Machine-learning estimates, not calculations

α-quartz SiO2, nearest-neighbour pair of Ag at a site normally held by Si and one Ag atom in place of a host Si atom
functional: estimated HSE06
binding energy with the Fermi level at mid-gap: -0.19 eV

fluorite CaF2, Na in place of one Ca atom next to Zr at a Ca site
functional: ML-predicted HSE06
binding energy of the neutral pair: 7.05 eV

4H-SiC, Sr in place of one Si atom beside N at a C site
functional: ML-HSE06
remark: shallow levels aren't counted
transition level above valence band (+1/0): 0.74 eV

Si3N4, interstitial C atom [-2], β-phase
functional: ML-predicted r2SCAN
migration energy: 1.17 eV

crystalline InGaZnO4, with Ga and Zn ordered in rows, extra Fe atom between lattice sites with one O atom in an interstitial position as its nearest neighbour
functional: ML-predicted HSE06
binding energy of the +1 complex: 0.66 eV

wurtzite AlN, lithium on the aluminum site beside lanthanum on the aluminum site
functional: ML-estimated HSE06
remark: shallow levels aren't counted
energy of the -1/-2 transition above the valence band top: 2.09 eV

monoclinic HfO2, C on O's site next to Mn on Hf's site
functional: ML-estimated HSE06
remark: shallow levels aren't counted
-3/-4 ionization level above the VBM: 4.13 eV

orthorhombic Si2N2O, extra, interstitial Ni atom beside a Ni_i interstitial
functional: surrogate HSE06
binding energy at E_F = the conduction band's bottom: -0.27 eV

C (carbon) [Fd-3m], vanadium interstitial defect complexed with a potassium interstitial defect
functional: ML-estimated HSE
pairing energy for (K_i-vanadium_i)^{+} from K_i^{+} + vanadium_i^{0} (isolated defects minus complex): 1.18 eV

alpha-Al2O3 [R-3c], Y on the Al sublattice paired with the Fe_Al substitutional defect at nearest-neighbour distance
functional: ML-HSE06
remark: shallow levels aren't counted
-1/-2 charge-state transition energy above the VBM: 7.35 eV

wurtzite GaN, nearest-neighbour pair of an interstitial N atom and Sn on the Ga sublattice
functional: ML-predicted HSE06
binding energy (positive if they attract) (Sn_Ga(+1) + N_i(-1) → Sn_Ga–N_i(0)): 0.68 eV

h-BN, F_i interstitial beside a vacant B site
functional: ML-HSE06
binding energy associated with v_B(-1) + F_i(-1) → v_B–F_i(-2): 1.22 eV